A fitted model's guesses for possibly hypothetical materials

Q: What does ML-r²SCAN give for Nb and B on each other's sites in Nb3Ti2B6 (space group Cmmm) (charge: 0)?
A: The close anti-site pair energy is 6.81 eV.

Task: estimate the ML-r²SCAN result for Cu and Ti on each other's sites in Cu2Ti4N (space group Fd-3m) (charge: 0).
Answer: close anti-site pair energy 1.69 eV

Q: What does ML-r²SCAN give for Cu and Se on each other's sites in Ti5Cu2NiSe11 (space group C2/m) (charge: 0)?
A: The close anti-site pair energy is 2.83 eV.

Q: What does ML-r²SCAN give for Nb and Mn on each other's sites in Mn3Nb2Si (space group P63/mmc) (charge: 0)?
A: The close anti-site pair energy is 1.21 eV.

Task: estimate the ML-r²SCAN result for N and P on each other's sites in V4NP2 (space group P-62m) (charge: 0).
Answer: close anti-site pair energy 2.91 eV

Q: What does ML-r2SCAN+rVV10 give for Ga and Te on each other's sites in GaTe (space group P63/mmc) (charge: 0)?
A: The close anti-site pair energy is 3.15 eV.

Task: estimate the ML-r²SCAN result for Mo and Zr on each other's sites in kappa-NiMo4Zr9 (charge: 0).
Answer: close anti-site pair energy 1.32 eV

Q: What does ML-r²SCAN give for Ga and P on each other's sites in GaSrP (space group P4/nmm) (charge: 0)?
A: The close anti-site pair energy is 1.44 eV.

Task: estimate the ML-r2SCAN+rVV10 result for Tb and S on each other's sites in Tb4In4GaSbS12 (space group P1) (charge: 0).
Answer: close anti-site pair energy 5.12 eV

Q: What does ML-r2SCAN+rVV10 give for Ag and Hf on each other's sites in BaAgHf (space group P63/mmc) (charge: 0)?
A: The close anti-site pair energy is 0.74 eV.

Task: estimate the ML-r²SCAN result for Al and In on each other's sites in AlInF4 (space group C2/c) (charge: 0).
Answer: close anti-site pair energy 2.91 eV

Task: estimate the ML-r²SCAN result for Co and Ga on each other's sites in Co4GaMn6 (space group Pnma) (charge: 0).
Answer: close anti-site pair energy 0.20 eV

Q: What does ML-r²SCAN give for Li and Zr on each other's sites in Zr6Li6HCl18 (space group P1) (charge: 0)?
A: The close anti-site pair energy is 2.26 eV.

Task: estimate the ML-r²SCAN result for Ga and Zr on each other's sites in Ga4Tl2Zr8C9 (space group R-3m) (charge: 0).
Answer: close anti-site pair energy 3.25 eV

Task: estimate the ML-r²SCAN result for Ru and Sc on each other's sites in Sc3Ru5B2 (space group P4/mbm) (charge: 0).
Answer: close anti-site pair energy 2.31 eV

Task: estimate the ML-r²SCAN result for Sr and Eu on each other's sites in SrEuO2 (space group Pmc21) (charge: 0).
Answer: close anti-site pair energy 0.17 eV

Task: estimate the ML-r²SCAN result for As and V on each other's sites in V2SrAs2 (space group I4/mmm) (charge: 0).
Answer: close anti-site pair energy 4.74 eV

Task: estimate the ML-r²SCAN result for Ru and Zr on each other's sites in Ru2Zr4N (space group Fd-3m) (charge: 0).
Answer: close anti-site pair energy 2.62 eV

Task: estimate the ML-r²SCAN result for Cu and Ti on each other's sites in Cu2Ti (space group Cmcm) (charge: 0).
Answer: close anti-site pair energy 1.36 eV

Task: estimate the ML-r²SCAN result for Cd and Ge on each other's sites in Cd3Fe2Ge (space group Fd-3m) (charge: 0).
Answer: close anti-site pair energy 0.75 eV

Task: estimate the ML-r²SCAN result for Ba and Sr on each other's sites in GaSr2BaO4F (space group I4/mcm) (charge: 0).
Answer: close anti-site pair energy 0.85 eV

Task: estimate the ML-r2SCAN+U result for Tc and Ni on each other's sites in NiTc2O8 (space group C2/m) (charge: 0).
Answer: close anti-site pair energy 4.41 eV

Task: estimate the ML-r²SCAN result for Ga and Ge on each other's sites in Cr3MnGa3Ge2 (space group P-62m) (charge: 0).
Answer: close anti-site pair energy 0.05 eV

Q: What does ML-r²SCAN give for V and Si on each other's sites in V4Si4O13 (space group P-1) (charge: 0)?
A: The close anti-site pair energy is 1.92 eV.